# Neural-network predictions for materials that may not exist

ML-HSE06 run on ordered In₀.₅Al₀.₅Sb [I-42d], Si-on-Al substitution (Si_Al) (remark: further charges may be stable) finished: (0/+) level relative to the valence band maximum = 1.31 eV